Task: estimate the ML-HSE06 hybrid DFT result for Nb2BaO6 (space group P-31m).
Answer: static ε_r 20.9

Q: What does ML-HSE06 with spin–orbit coupling give for the interface of GaAsSb (Sb fraction 0.3125) with GaAsP (P fraction 0.6875) on GaAs(001) (remark: this method failed a lab check)?
A: The valence band offset of GaAs0.6875Sb0.3125 with respect to GaAs0.3125P0.6875 is 0.65 eV.

Task: estimate the ML-r²SCAN+rVV10 result for the (01-18) surface of Sr2NBr (space group R-3m).
Answer: surface formation energy 0.59 J/m2

Q: What does ML-r2SCAN meta-GGA give for NaGa2AgSe2S2 (space group P2)?
A: The average linear thermal expansion coefficient at 300 K is 11.0 10⁻⁶/K.

Q: What does ML-r²SCAN+D3 give for a-Ge–Si–Te (20 at.% Ge, 12 at.% Si and 68 at.% Te) (remark: a learned potential made the glass)?
A: The formation energy is 0.05 eV atom⁻¹.

Q: What does ML-r²SCAN+rVV10 give for amorphous Si80Sc14Ti6 oxide (remark: a learned potential made the glass)?
A: The formation energy is -3.07 eV atom⁻¹.

Task: estimate the ML-r2SCAN meta-GGA result for Al2RhO5 (space group P21/c).
Answer: incompressibility 239 GPa

Task: estimate the ML-r²SCAN+rVV10 result for TaOBr3 (space group C2/m).
Answer: CBM effective mass 2.51 m0

Q: What does ML-r²SCAN+rVV10 give for the (110) surface plane of PaCaNa2S4 (space group P2/m)?
A: The E_vac − E_VBM is 3.26 eV.

Task: estimate the ML-r²SCAN+D3 result for a-Si–As–Sb–S (22 at.% Si, 13 at.% As, 25 at.% Sb and 40 at.% S) (remark: a learned potential made the glass).
Answer: formation energy -0.30 eV atom⁻¹

Task: estimate the ML-r2SCAN meta-GGA result for Al2CuRh4Fe (space group P4/mmm).
Answer: plasma energy ħω_p 4.56 eV

Task: estimate the ML-r²SCAN+rVV10 result for LiYAs2O7 (space group P-1).
Answer: modulus of rigidity 37.6 GPa

Task: estimate the ML-r2SCAN meta-GGA result for CNAS (NbAl3Ca3Si2O14).
Answer: modulus of rigidity 51 GPa

Task: estimate the ML-r²SCAN+rVV10 result for Tl4Te3W5O26 (space group R-3).
Answer: CBM effective mass 1.92 m0

Q: What does ML-r²SCAN+rVV10 give for amorphous tin tungsten zinc oxide (W/(Sn+W+Zn) = 0.25, Zn/(Sn+W+Zn) = 0.2) (remark: a learned potential made the glass)?
A: The formation energy is -1.87 eV atom⁻¹.

Q: What does ML-r2SCAN meta-GGA give for CaLiPO4 (space group P63) (calculated at 300 K)?
A: The lattice contribution to thermal conductivity in the isotopically pure limit is 2.19 W/(m K).

Task: estimate the ML-r2SCAN meta-GGA result for Fe–Al–Zn metallic glass (59 at.% Fe, 24 at.% Al and 17 at.% Zn) (remark: a learned potential made the glass).
Answer: formation energy 0.00 eV atom⁻¹

Q: What does ML-r2SCAN meta-GGA give for LaYSc2O6 (space group Pmn21) (at 300 K)?
A: The lattice contribution to thermal conductivity in the isotopically pure limit is 3.3 W/(m K).

Task: estimate the ML-r²SCAN with HSE06 band edges result for a W-for-Sb substitution in Zn2Li3SbO6 (space group C2/m) (remark: further charges may be stable).
Answer: (+1/0) charge transition level above the VBM 3.51 eV

Task: estimate the ML-r2SCAN meta-GGA result for Sn3GaLa4 (space group Pmm2).
Answer: incompressibility 57 GPa

Task: estimate the ML-r²SCAN with HSE06's shift result for amorphous Al65Mg15Hf16La4 oxide (remark: a learned potential made the glass; this method failed a lab check).
Answer: estimated optical gap E_opt from Tauc extrapolation 5.96 eV

Task: estimate the ML-r²SCAN+rVV10 result for SnNb6Sr2C7 (space group R3m).
Answer: plasma energy ħω_p 3.07 eV

Task: estimate the ML model of the study of a defect (r²SCAN, against HSE06's band edges) result for a Mg-for-Cu substitution in CuAg2PO4 (space group P1) (remark: further charges may be stable).
Answer: formation energy of the defect with the Fermi level at mid-gap, under growth conditions that favour it 0.96 eV

Q: What does ML-r2SCAN meta-GGA give for Ca6AlC2N7 (space group P21212) (calculated at 300 K)?
A: The lattice contribution to thermal conductivity in the isotopically pure limit is 2.35 W/(m K).